Estimates, from a fitted model

# ML-estimated band gap [eV]; ML-estimated thermal conductivity k [W m⁻¹ K⁻¹]
LiCu3TiTe3.2Se0.8, 1.31, 2.00
Rb2TiCu2Te0.4Se3.6, 1.62, 0.89
Na2Pt2GeS6, 1.88, 2.11
Y3BTeO9, 4.32, 2.17
MnAgO3.92S0.08, 1.03, 1.46
Ba5Tb0.24Gd7.76Mg4O21, 5.17, 1.73
MgCrAgAs2, 0.37, 1.77
SrHgAsSe4, 2.05, 0.56
Pr0.95Sm0.05Y3S6, 2.26, 1.48
K2Hg3Se4, 1.86, 0.427
BaIn2PbS5, 2.01, 0.69
V0.95Ti0.05O2, 0.74, 3.12
GeH3ZnNO3, 4.58, 2.83
IrSO3, 2.96, 9.2
EuHgGeS4, 2.35, 1.06
Sr0.4Ca0.6PbO3, 2.06, 1.75